{"formula": "monoclinic HfTi2V3", "sg": "C2/m, #12", "case": "(112) face", "xc": "ML-PBEsol", "work function φ [eV]": 4.33}
{"formula": "CaSc5Al3", "sg": "P63/mcm", "case": "(10-13) surface", "xc": "ML-r2SCAN", "work function φ [eV]": 3.34}